Estimates, from a fitted model

For each compound: ML-estimated forbidden gap [electron volts]; ML-estimated volume per atom [Å³]; ML-estimated ΔH_f [eV per atom]; ML-estimated Debye temperature θ_D [K]
Ag₀.₂₂Sb₀.₁As₁.₉Se₃ 1.47, 25, -0.14, 181
Nb₂Te₁₁Tl₄ 0.57, 33, -0.31, 125
ordered Rb₀.₅Na₀.₅I 5.44, 42, -1.6, 126
KTe₂Y 2.44, 35, -1.6, 200
YRu₀.₁Mn₀.₉O₃ 1.29, 12.0, -3.0, 502
Ge0.21Ga0.79S3 2.73, 23, -0.56, 258
Fe₀.₇SZn₀.₃ 1.14, 18.8, -0.67, 298
Cd₀.₈₇Zn₀.₁₃S 2.53, 24, -0.8, 227
K₃Ga₂.₇₆Cr₀.₂₄Ge₇S₂₀ 2.83, 24, -0.79, 249
cubic Ge₀.₅₂Sn₀.₄₈S (No. 225) 1.18, 22, -0.42, 243
Bi₀.₂₄Y₀.₇₆VO₄ 2.95, 13.5, -2.9, 407
hexagonal Mg₀.₁₈Cd₀.₈₂Se (No. 186) 2.14, 28, -0.9, 187
Cs₃Ge₃S₁₄Tb₃Zn₂ 3.14, 26, -1.4, 230
Li₂.₃As₀.₂₃Se₀.₇₇ 2.86, 16.8, -1.2, 412
cubic Pb₀.₇₈Ge₀.₂₂S (No. 225) 0.90, 25, -0.46, 193
FeLaO₇Sn₂ 2.42, 12.4, -2.4, 485
orthorhombic CaIr₀.₁₅Ru₀.₈₅O₃ (No. 63) 0.27, 11.4, -2.1, 456
Nb₂O₁₁P₂Sr 3.46, 13.4, -2.9, 459
GaSb₀.₁As₀.₉ 1.13, 23, -0.38, 333
GdNaSrTe₅Ti 0.64, 31, -1.3, 165
cubic Sc₂Se₃ (No. 220) 1.50, 24, -1.9, 296
Br₆Cl₃H₃K₂S 2.65, 26, -0.74, 142
BiI₀.₁₅Br₀.₈₅ 0.27, 35, -0.47, 108
CoF₄O₆V₈ 1.22, 10.6, -2.4, 515
CuO₂S 3.35, 13.7, -0.9, 301
Mn₀.₀₂TePb₀.₉₈ 0.33, 33, -0.36, 167
tetragonal In₀.₄₁Ga₁.₅₉HgSe₄ (No. 82) 1.86, 26, -0.60, 198
LaAl2BiO6 3.84, 11.2, -3.0, 491
B₉Bi₃O₂₁PrSc 3.81, 11.8, -2.5, 400
La₃P₃S₆Sc₂Se₉ 2.00, 25, -1.3, 230
IO₂SbSr 3.23, 22, -2.0, 203
Rb10Zn4Ge4S17 3.30, 28, -1.2, 200